Predictions of a model fitted to DFT for known or invented materials (not simulated directly):

We ran ML-r2SCAN+rVV10 on Ta(110) on O-ended PtCoO2(01−11) (delafossite structure) (remark: this method failed a lab check) and found that its interfacial cleavage energy is 4.37 J/m2.